Estimates for ideal, clean interfaces

With estimated r²SCAN+rVV10, we obtain for Cmcm NiB(110) on P-421c Pd4Se(100) a work of interfacial separation of 3.58 J/m^2. With estimated r²SCAN+rVV10, we obtain for a film of Re (0001) on molybdenum disilicide-type WSi2 (001) (remark: this method has passed no lab check, and failed one on pairs that react) a work of separation (WoS) of 4.67 J/m^2. With estimated r²SCAN+rVV10, we obtain for hexagonal LaCu2 (10-11) with a tetragonal ZrAl3 (001) overlayer a work of interfacial separation of 2.59 J/m^2. Calculations on rutile IrO2 (100) with a cubic ThN (111) overlayer with estimated r²SCAN+rVV10 yield a work of interfacial separation of 5.56 J/m^2.